{"formula": "Li3Ni4O8", "sg": "C2/m", "xc": "ML-r2SCAN+U", "electron effective mass [m₀]": 2.12}
{"formula": "Nb2CS2/single-layer GaTe contact", "xc": "ML-r2SCAN+rVV10 with HSE06 band edges", "remark": "this method failed a lab check", "Schottky barrier height for electrons [eV]": 1.74}
{"formula": "amorphous Ge17Sb16Te44Se23", "xc": "ML-r2SCAN+D3", "remark": "a learned potential made the glass", "estimated band gap (tail states excluded) [eV]": 1.15}
{"formula": "I4/mmm Sr2ZnN2(110) on F-43m CuCl(100)", "xc": "ML-r2SCAN+rVV10 with HSE06 band edges", "VBO (film − the substrate) [eV]": 0.14}
{"formula": "In0.625Ga0.375As0.25P0.75/In0.875Al0.125As on In0.5625Ga0.4375As(001)", "xc": "ML-HSE06+SOC", "remark": "this method failed a lab check", "VBO (first layer − the second layer) [eV]": -0.23}
{"formula": "Cs2I4O11", "sg": "P21/c", "case": "at 300 K", "xc": "ML-DFT (r2SCAN)", "lattice thermal conductivity without isotope scattering [W/m·K]": 0.73}
{"formula": "RbLuO2(10-14)/BaMoO4(001) interface, fit 2", "xc": "ML-r2SCAN+rVV10 with HSE06 band edges", "VBO (film − the substrate) [eV]": 2.12}
{"formula": "Si2CN4(100) covered by Fe(100)", "xc": "ML-r2SCAN+rVV10 with HSE06 band edges", "remark": "this method failed a lab check", "Schottky barrier height for electrons [eV]": 3.07}
{"formula": "SrCuTiS3", "sg": "Cmcm, orthorhombic", "xc": "ML-r2SCAN+rVV10", "K0 [GPa]": 74}
{"formula": "a-Al2O3–Co3W interface", "xc": "ML-DFT (r2SCAN)", "remark": "a learned potential made the glass; this method failed a lab check", "effective metal work function [eV]": 4.32}
{"formula": "magnesium selenate (MgSeO4)", "sg": "Pnma, orthorhombic", "case": "Ga_Mg", "xc": "ML-r2SCAN with HSE06 band edges", "remark": "further charges may be stable", "trap level Et − Ev (0/+1) [eV]": 3.93}
{"formula": "Al2ZnCdGeBr12", "sg": "P-1, triclinic", "xc": "ML-r2SCAN+rVV10", "hole eff. mass [m₀]": 3.9}
{"formula": "CaBe7Te8As27S21", "sg": "F-43m, cubic", "case": "pair of Be_Ca and Ca_Be antisite defects, charge: 0", "xc": "ML-r2SCAN+rVV10", "formation energy of a pair of neighbouring anti-site defects [eV]": 1.31}
{"formula": "Ti3MoIn2", "sg": "P-3m1, trigonal", "xc": "ML-r2SCAN, quasi-harmonic to first order", "average linear CTE at 300 K (r2SCAN) [ppm/K]": 9.0}
{"formula": "β-(Al0.375Ga0.625)2O3/β-(Al0.625Ga0.375)2O3 heterojunction on a (010) β-In0.25Ga1.75O3 substrate", "xc": "an ML model of a dielectric-dependent hybrid+SOC", "remark": "this method failed a lab check", "VBO (first layer − the second layer) [eV]": 0.10}
{"formula": "amorphous Si44Nb31Sn25 oxide", "xc": "ML-r2SCAN+rVV10", "remark": "a learned potential made the glass", "formation energy [eV per atom]": -2.59}